Machine-learning estimates, not calculations

Formula; Space group; System; Theory; Remark; Result
ordered Hf0.5Zr0.5O2; Pc; Al-for-Zr substitution paired with an As-for-Hf substitution, an ordered alloy; ML-HSE06; shallow levels aren't counted; trap level Et − Ev (+/0) 0.89 eV
InGaZnO4; P2/m; N-for-O substitution paired with a Sb-for-In substitution, an ordered alloy; ML-HSE06; shallow levels aren't counted; trap level Et − Ev (2+/+) 0.85 eV
wurtzite GaN; P63mc; Cl interstitial migration, +3 charge state; estimated HSE06; -; migration barrier 1.7 eV
h-BN; -; F in an interstitial position paired with Ni in an interstitial position; ML-HSE06; shallow levels aren't counted; trap level Et − Ev (+/0) 1.61 eV
monoclinic HfO2; P21/c; Te-for-O substitution paired with F in an interstitial position; ML-predicted HSE06; shallow levels aren't counted; trap level Et − Ev (3+/+) 1.56 eV
beta-Ga2O3; C2/m; Li on Ga's site next to interstitial K; ML-predicted HSE06; -; association energy (Li(Ga)[2-] + K(i)[+] -> (Li(Ga)–K(i))[-], isolated defects minus complex) 1.6 eV
YF3; Pnma; Sb migration by the interstitial mechanism, orthorhombic, charge -1; ML-estimated HSE06; -; migration barrier 0.56 eV
zircon-type ZrSiO4; I41/amd; Zn interstitial migration, neutral; ML-estimated HSE06; -; migration barrier 0.38 eV
4H-SiC; P63mc; V(C)-mediated O(C) diffusion, +1 charge state; ML-predicted r2SCAN; -; migration barrier 3.86 eV
zinc blende BAs; F-43m; Pd interstitial migration, neutral; estimated HSE06; -; migration barrier 1.07 eV
α-quartz GeO2; P3121; Co interstitial migration, +1 charge state; ML-predicted r2SCAN; -; migration barrier 0.29 eV
cubic Sc2O3; Ia-3; B-for-Sc substitution paired with Li in an interstitial position; ML-HSE06; shallow levels aren't counted; trap level Et − Ev (-/2-) 5.64 eV
wurtzite ZnO; P63mc; Ga-for-Zn substitution paired with a Se-for-O substitution; ML-estimated HSE06; -; association energy (neutral defects, isolated defects minus complex) -0.05 eV
m-ZrO2; -; Mg-for-Zr substitution paired with a Zn-for-Zr substitution; ML-estimated HSE06; -; association energy (neutral defects, isolated defects minus complex) 1.12 eV
diamond-cubic Ge; Fd-3m; V(Ge)-mediated Ga(Ge) diffusion, +1 charge state; ML-estimated HSE06; -; migration barrier 1.21 eV
C; Fd-3m; Mo on C's site next to interstitial C; ML-HSE06; -; association energy (Mo(C)[+] + C(i)[0] -> (Mo(C)–C(i))[+], isolated defects minus complex) 3.85 eV
molybdenite (MoS2); P63/mmc; Cl-for-S substitution paired with a F-for-S substitution; surrogate HSE06; shallow levels aren't counted; trap level Et − Ev (0/-) 1.39 eV
ordered zinc blende In0.5Ga0.5As; P-4m2; Mo interstitial migration, +1 charge state; ML-predicted r2SCAN; -; migration barrier 0.67 eV
wurtzite AlN; P63mc; Sn-for-Al substitution paired with an Y-for-Al substitution; ML-HSE06; -; association energy (EF at the VBM, isolated defects minus complex) -0.13 eV
wurtzite BeO; -; B-for-Be substitution paired with a Hf-for-Be substitution; ML-estimated HSE06; -; association energy (EF at midgap, isolated defects minus complex) -1.09 eV
zinc blende ZnSe; F-43m; S interstitial migration, +2 charge state; estimated HSE06; -; migration barrier 0.94 eV
θ-Al2O3; C2/m; Na on Al's site next to Sr on Al's site; ML-HSE06; shallow levels aren't counted; trap level Et − Ev (2+/+) 0.02 eV
α-quartz SiO2; P3221; Mg-for-Si substitution paired with C in an interstitial position; surrogate HSE06; -; association energy (Mg(Si)[-] + C(i)[+] -> (Mg(Si)–C(i))[0], isolated defects minus complex) 3.95 eV
cubic Y2O3; Ia-3; Sc-for-Y substitution paired with a native O interstitial; ML-estimated HSE06; -; association energy (Sc(Y)[0] + O(i)[0] -> (Sc(Y)–O(i))[0], isolated defects minus complex) 0.21 eV